Rough figures, taken from calculations and perturbed at random

Formula  Space group  System  Functional  Binding energy for Mg_Hf(0) + Cu_i(+2) → Mg_Hf–Cu_i(+2) [eV]
monoclinic HfO2  P21/c  Mg_Hf-Cu_i complex  approximate HSE06  0.89